Approximate values: calculated results with some random noise added.

Turning to a B-for-Si substitution adjacent to a Zr-for-Si substitution in alpha-quartz silicon(IV) oxide (P3_221) (remark: the host may rearrange around B_Si–Zr_Si(+1)), the approximate r2SCAN meta-GGA binding energy (positive if they attract) (B_Si(+1) + Zr_Si(0) → B_Si–Zr_Si(+1)) amounts to about 0.1 eV.
Approximate r2SCAN meta-GGA predicts the binding energy (positive if they attract) (v_Hf(-2) + v_O(+2) → v_Hf–v_O(0)) for the Hf vacancy adjacent to the O vacancy in tetragonal hafnium(IV) silicate (I4_1/amd) to be about 3.0 eV.
Approximate PBE0 | a Ca-for-La substitution adjacent to a Ca-for-La substitution in rhombohedral lanthanum aluminium oxide (R-3c) | binding energy (positive if they attract) (Ca_La(-1) + Ca_La(0) → Ca_La–Ca_La(-1)) | about -0.1 eV
This section concerns a Zr-for-Al substitution adjacent to a Zr-for-Al substitution in alpha-aluminum(III) oxide (R-3c), whose binding energy (positive if they attract) (Fermi level at the conduction band's bottom) in approximate HSE06 hybrid DFT is 1.67 eV.
